* Gd<sub>3</sub>PtI<sub>3</sub> [I4<sub>1</sub>32, #214]: ML-r2SCAN+rVV10 heat of formation -1.4 eV/atom
* ZnIn3Ga4Ni2 [P21/m]: ML-r2SCAN heat of formation -0.1 eV/atom
* SrCaPtAu [Amm2, #38]: ML-r2SCAN heat of formation -0.9 eV/atom
* BaAl4Sn2HgP8 [C2/m]: ML-r2SCAN heat of formation -0.5 eV/atom
* CsCuBi<sub>2</sub> [Cmcm, #63]: ML-r2SCAN heat of formation -0.2 eV/atom
* SrCaSi [P-62m, #189]: ML-r2SCAN heat of formation -0.5 eV/atom
* Na<sub>2</sub>SrCaBr<sub>6</sub> [R3, #146]: ML-r2SCAN+rVV10 heat of formation -2.1 eV/atom
* Y<sub>2</sub>TbTiO<sub>6</sub> [Cmc2<sub>1</sub>, #36]: ML-r2SCAN+U heat of formation -3.7 eV/atom